Machine-learning estimates, not calculations

Cd on Hf's site next to Ta on Hf's site in monoclinic HfO2 in P21/c was studied in ML-DFT-HSE06 (remark: shallow levels aren't counted), where its double acceptor level (1−/2−) below E_c equals 0.66 eV.
Diffusion of interstitial Ru in GaN (gallium(III) nitride) in P6₃mc (wurtzite, singly positive) was studied in ML-predicted DFT-HSE06, where its migration barrier equals 1.34 eV.
Within surrogate DFT-r2SCAN, diffusion of interstitial Re in ZrO₂ (zirconium dioxide) in P2₁/c (monoclinic, triply positive) is found to have a migration barrier of 2.92 eV.
Within ML-DFT-r2SCAN, migration of the S_{O}–v_{O} pair in GeO₂ (germania) in P4₂/mnm (rutile, net charge 0) is found to have a migration barrier of 3.71 eV.
Within estimated DFT-HSE06, a pair made of the N interstitial and a substitutional As impurity (Nᵢ–As_{C}) in C (carbon) in Fd-3m is found to have a pair binding energy ((As_{C}–Nᵢ)¹⁺ from As_{C}¹⁺ + Nᵢ⁰, energy released on pairing) of 0.01 eV.
A pair made of the F interstitial and Sb substituting for Si (Fᵢ–Sb_{Si}) in α-quartz silicon dioxide in P3₂21 was studied in ML-estimated DFT-HSE06, where its pair binding energy ((Sb_{Si}–Fᵢ)¹⁺ from Sb_{Si}¹⁺ + Fᵢ⁰, energy released on pairing) equals 0.37 eV.
Within surrogate DFT-r2SCAN, diffusion of interstitial C in MgO (magnesia) in Fm-3m (rock-salt, doubly negative) is found to have a migration barrier of 2.17 eV.
Within ML-estimated DFT-HSE06, a pair made of Si substituting for F and Si substituting for Ca (Si_{F}–Si_{Ca}) in CaF₂ (calcium fluoride) in Fm-3m is found to have a pair binding energy ((Si_{Ca}–Si_{F})⁵⁺ from Si_{Ca}²⁺ + Si_{F}³⁺, energy released on pairing) of 1.01 eV.
A pair made of a substitutional Pt impurity and a substitutional Pd impurity (Pt_{Si}–Pd_{Si}) in diamond cubic silicon was studied in ML-DFT-HSE06, where its pair binding energy ((Pd_{Si}–Pt_{Si})¹⁻ from Pd_{Si}⁰ + Pt_{Si}¹⁻, energy released on pairing) equals 1.23 eV.
Within ML-DFT-HSE06, interstitial Be next to interstitial Na in 3C-SiC in F-43m is found to have a pair binding energy ((Beᵢ–Naᵢ)³⁺ from Beᵢ²⁺ + Naᵢ¹⁺, energy released on pairing) of -0.75 eV.
A pair made of a missing Al atom and Cd substituting for Al (v_{Al}–Cd_{Al}) in α-aluminum oxide was studied in estimated DFT-HSE06, where its pair binding energy (E_F at midgap, energy released on pairing) equals -0.94 eV.
A pair made of Sn substituting for Zn and Ga substituting for Se (Sn_{Zn}–Ga_{Se}) in zincblende zinc(II) selenide was studied in ML-estimated DFT-HSE06 (remark: shallow levels aren't counted), where its double donor level (2+/1+) above E_v equals 0.24 eV.